Task: estimate the ML-r²SCAN with hybrid band edges result for the a-ScO1.29C0.14/Si heterojunction (remark: a learned potential made the glass; this method failed a lab check).
Answer: electron barrier height 1.53 eV

Q: What does ML-r²SCAN with hybrid band edges give for the a-Zn0.6Sc0.4O1.2/single-layer MoSe2 heterojunction (remark: a learned potential made the glass; this method failed a lab check)?
A: The electron barrier height is 1.33 eV.

Task: estimate the ML-r²SCAN with hybrid band edges result for the a-TbPO4/4H-SiC heterojunction (remark: a learned potential made the glass; this method failed a lab check; 4f levels left out).
Answer: electron barrier height 2.66 eV

Q: What does ML-r²SCAN with hybrid band edges, after melting in r²SCAN give for the a-Fe2Si2O7/single-layer WS2 heterojunction (remark: this method failed a lab check)?
A: The electron barrier height is 1.19 eV.